# Surrogate-model predictions for materials that may not exist (not first-principles results)

Compound  Symmetry  Theory  Absorption of a small sphere in water (700 to 1350 nm) [μm²/μm³]
CaLa$_3$Th$_2$In$_{11}$Ag$_3$  Pmm2, orthorhombic  ML-DFT-r2SCAN  4.2
Dy$_2$NiB  R3m, rhombohedral  ML-r2SCAN+rVV10  6.4
Ba$_3$PuNi$_2$P$_5$Pt$_2$  R$\bar{3}$m, rhombohedral  ML-DFT-r2SCAN  7.8
TbAuB3  I4mm  ML-DFT-r2SCAN  6.3
VMnNiN$_2$  I$\bar{4}$m2, tetragonal  ML-DFT-r2SCAN  5.1
Nb$_{12}$PtGe$_3$  Fm$\bar{3}$, cubic  ML-DFT-r2SCAN  3.2
YZn2Si6Pd6  Ama2  ML-DFT-r2SCAN  5.5
La$_3$ScO  I4/mmm, tetragonal  ML-DFT-r2SCAN  4.1
Sc$_2$Zn$_2$Rh  P4/mbm, tetragonal  ML-DFT-r2SCAN  5.8
Sc$_6$Zn$_3$In$_3$Pd$_2$Pt$_2$  C2, monoclinic  ML-DFT-r2SCAN  5.4
ZnGa$_3$Sb$_4$  P$\bar{3}$, trigonal  ML-r2SCAN+rVV10  5.3
CaLaMg$_{14}$  P6$_3$mc, hexagonal  ML-DFT-r2SCAN  2.3
CaCd$_2$Cu$_8$Ag  F$\bar{4}$3m, cubic  ML-DFT-r2SCAN  3.1
ZnCo4Sb14Te2Se8  Pnnm  ML-DFT-r2SCAN  2.4
Sc$_4$Ir$_5$In  P4/mmm, tetragonal  ML-DFT-r2SCAN  4.4
Pt$_2$Cu$_3$Mg$_4$  C2/m, monoclinic  ML-DFT-r2SCAN  2.6